formula & space group & system & theory & remark & result \\
\hline
BaLaPt & P-3m1 & - & ML-r2SCAN+rVV10 & - & reflectance R(λ_dip) 19.9 % \\
Ti6RuIn & Pm-3 & - & ML-DFT (r2SCAN) & - & L* (CIELAB colour) 80.2 \\
Zn4InCu6 & C2/m & - & ML-DFT (r2SCAN) & - & L* (CIELAB colour) 87.3 \\
SrCu2Co2NAl2P & P4mm & - & ML-DFT (r2SCAN) & - & min(E_non-FM) − EFM -4 meV per magnetic atom \\
Hf2Ti4Ge2IrRh9 & P4/mmm & - & ML-DFT (r2SCAN) & - & mean atomic volume 14.7 Å³/atom \\
Nb2Ru3Zn2 & C2/m & - & ML-DFT (r2SCAN) & - & ρ × λ (best axis) 14.7 ×10⁻¹⁶ Ω m² \\
Ca2GdMn3O9 & Cm & - & ML-r2SCAN+U & - & min(E_non-FM) − EFM 5 meV per magnetic atom \\
Zr3In4 & P-3 & - & ML-DFT (r2SCAN) & - & vF,rms 2.97 ×10⁵ m/s \\
Ni6GeC2 & P31m & - & ML-DFT (r2SCAN) & - & lattice vibrational free energy at 298 K 15 meV atom⁻¹ \\
TlMoO4H & P2_1/c & - & ML-DFT (r2SCAN) & - & logarithmic derivative of the magnetic moment with respect to volume 0.04 \\
Mn2Ni3Si3 & P6_3/mmc & - & ML-DFT (r2SCAN) & - & largest site-resolved magnetic moment 3.06 Bohr magnetons \\
NbPt5 & P-62m & - & ML-DFT (r2SCAN) & - & stiffness coefficient c11 396 GPa \\
Cu15Te16 & P2/m & - & ML-DFT (r2SCAN) & - & ρ 6.83 g/cm^3 \\
amorphous Zr-P-Nb-Lu-O (cation ratio Zr:P:Nb:Lu = 51:32:9:8) & - & - & ML-r2SCAN+rVV10 & a learned potential made the glass & mean bond length ⟨d⟩ 1.998 angstrom \\
Gd2OSe2 & Pnma & temperature: 300 K & ML-DFT (r2SCAN) & - & median mean free path (MFP) of heat-conducting phonons 25.4 nm \\
MgZnZr2S6 & C2/c & - & ML-DFT (r2SCAN) & - & electron density-of-states effective mass 1.24 m₀ \\
Al7VFe9Ni3 & R-3m & - & ML-DFT (r2SCAN) & - & magnetization 0.190 T \\
K4RbNa3Pb4O12 & Cmmm & - & ML-DFT (r2SCAN) & - & electron effective mass along [001] 0.37 m₀ \\
Zr4Sc3Hg6As9Se6 & P2_1 & - & ML-r2SCAN+rVV10 & - & tensile modulus 66 GPa \\
MgMoPt2 & P4/mmm & - & ML-DFT (r2SCAN) & - & ρ × λ (best axis) 9.7 ×10⁻¹⁶ Ω m² \\
V2W3Mo4 & P-3m1 & - & ML-DFT (r2SCAN) & - & DOS at EF with SOC 0.428 per eV per atom \\
CsCoTe2 & R-3m & - & ML-DFT (r2SCAN) & - & isochoric specific heat capacity (298 K) 0.215 J g⁻¹ K⁻¹ \\
Ni3InSn2 & Cmcm & - & ML-DFT (r2SCAN) & - & Q_LSP (−ε′/ε″) at 633 nm 0.40 \\
Ti3Sn7Bi7Te & P2/m & - & ML-r2SCAN+rVV10 & - & ε2^inter(0.75 eV) 65 \\
Li3AgGeRhF11 & P31m & - & ML-DFT (r2SCAN) & - & band gap Eg neglecting spin-orbit coupling (r2SCAN) 2.51 eV \\
V2Ni2Pt & Immm & - & ML-DFT (r2SCAN) & - & magnitude of the spin polarisation P at the Fermi energy 0.1 % \\
La3Se2S & P-3m1 & - & ML-r2SCAN+rVV10 & - & R(550 nm) 26.8 % \\
Au2PN & Pmma & - & ML-DFT (r2SCAN) & - & tensile modulus 71 GPa \\
K8Tl11 & R-3c & - & ML-DFT (r2SCAN) & - & stiffness coefficient c13 6 GPa \\
Hg9Ge3Te6SeF19 & C2/m & - & ML-r2SCAN+rVV10 shifted to the HSE06 gap & - & c-axis refractive index at 589 nm 2.50 \\
Pb2Si23O47(O2) & P1 & - & ML-r2SCAN+U & - & bulk modulus (K) 29 GPa \\
RuGe2 & C2/m & - & ML-DFT (r2SCAN) & - & stiffness coefficient c11 299 GPa \\